{"formula": "Cs₃DyB₈Ir₆Ru₂", "sg": "Cm", "case": "neutral Vac_{Cs}", "xc": "ML-r²SCAN", "remark": "4f moments left out", "total magnetic moment change ΔM upon vacancy formation [μ_B]": 0.001}
{"formula": "ScHf₇Ba₈Ge₈", "sg": "F4̄3m", "case": "neutral Vac_{Hf}", "xc": "ML-r²SCAN", "total magnetic moment change ΔM upon vacancy formation [μ_B]": 0.017}
{"formula": "KRh2O4", "sg": "Pmmn", "case": "neutral O vacancy", "xc": "ML-r²SCAN", "total magnetic moment change ΔM upon vacancy formation [μ_B]": 0.005}
{"formula": "K₂ZrTeSe₂", "sg": "Cmcm", "case": "neutral Vac_{Se}", "xc": "ML-r2SCAN+rVV10", "total magnetic moment change ΔM upon vacancy formation [μ_B]": 0.005}
{"formula": "Sr₄SiN₄", "sg": "P1̄", "case": "neutral Vac_{N}", "xc": "ML-r²SCAN", "total magnetic moment change ΔM upon vacancy formation [μ_B]": 0.966}
{"formula": "CuInSe2", "sg": "I-42d", "case": "neutral Cu vacancy", "xc": "ML-r²SCAN", "total magnetic moment change ΔM upon vacancy formation [μ_B]": 0.002}
{"formula": "Ca₄AsTe₂Br", "sg": "R3̄m", "case": "neutral Vac_{Br}", "xc": "ML-r2SCAN+rVV10", "total magnetic moment change ΔM upon vacancy formation [μ_B]": 0.964}
{"formula": "KGd₂AgS₄", "sg": "Cmcm", "case": "neutral Vac_{S}", "xc": "ML-r²SCAN", "total magnetic moment change ΔM upon vacancy formation [μ_B]": -0.001}
{"formula": "Fe5Au6Ga", "sg": "Immm", "case": "neutral Fe vacancy", "xc": "ML-r²SCAN", "total magnetic moment change ΔM upon vacancy formation [μ_B]": -2.497}
{"formula": "K₂Pd₃US₆", "sg": "Fmmm", "case": "neutral Vac_{S}", "xc": "ML-r²SCAN", "total magnetic moment change ΔM upon vacancy formation [μ_B]": 0.006}
{"formula": "Ca₉ZnFeAs₆S₂₀", "sg": "P2₁", "case": "neutral Vac_{S}", "xc": "ML-r²SCAN", "total magnetic moment change ΔM upon vacancy formation [μ_B]": 0.003}
{"formula": "Cu₂MgIn₂Se₅", "sg": "C222₁", "case": "neutral Vac_{Cu}", "xc": "ML-r²SCAN", "total magnetic moment change ΔM upon vacancy formation [μ_B]": 0.003}
{"formula": "Li₂TiMoO₆", "sg": "R3", "case": "neutral Vac_{O}", "xc": "ML-r²SCAN", "total magnetic moment change ΔM upon vacancy formation [μ_B]": 1.552}
{"formula": "V₂W₇P₁₀", "sg": "Pm", "case": "neutral Va_{P}", "xc": "ML-r²SCAN", "total magnetic moment change ΔM upon vacancy formation [μ_B]": 0.003}
{"formula": "Au₅Ru₃", "sg": "P2/m", "case": "neutral Vac_{Au}", "xc": "ML-r²SCAN", "total magnetic moment change ΔM upon vacancy formation [μ_B]": 0.007}
{"formula": "In₅Al₃(GaO₃)₈", "sg": "R3̄", "case": "neutral Vac_{O}", "xc": "ML-r²SCAN", "total magnetic moment change ΔM upon vacancy formation [μ_B]": -0.001}
{"formula": "Sr₈Bi₅S", "sg": "I4̄", "case": "neutral Vac_{Sr}", "xc": "ML-r2SCAN+rVV10", "total magnetic moment change ΔM upon vacancy formation [μ_B]": 0.003}
{"formula": "Th₂Zr₂N₃", "sg": "C2/m", "case": "neutral Vac_{N}", "xc": "ML-r²SCAN", "total magnetic moment change ΔM upon vacancy formation [μ_B]": 0.000}
{"formula": "MgPdS₃", "sg": "Pbca", "case": "neutral Vac_{S}", "xc": "ML-r²SCAN", "total magnetic moment change ΔM upon vacancy formation [μ_B]": -0.001}
{"formula": "cadmium metatitanate", "sg": "R3c", "case": "neutral Vac_{O}", "xc": "ML-r²SCAN", "total magnetic moment change ΔM upon vacancy formation [μ_B]": 0.001}
{"formula": "KCuZrSe₃", "sg": "Cmcm", "case": "neutral Vac_{Cu}", "xc": "ML-r²SCAN", "total magnetic moment change ΔM upon vacancy formation [μ_B]": 0.001}
{"formula": "Zr12O23", "sg": "P1", "case": "neutral Zr vacancy", "xc": "ML-r²SCAN", "total magnetic moment change ΔM upon vacancy formation [μ_B]": 0.006}
{"formula": "SnCoClSb", "sg": "F-43m", "case": "neutral Co vacancy", "xc": "ML-r²SCAN", "total magnetic moment change ΔM upon vacancy formation [μ_B]": -0.263}
{"formula": "Hf₃SbO₄", "sg": "Fddd", "case": "neutral Vac_{Sb}", "xc": "ML-r2SCAN+rVV10", "total magnetic moment change ΔM upon vacancy formation [μ_B]": 0.000}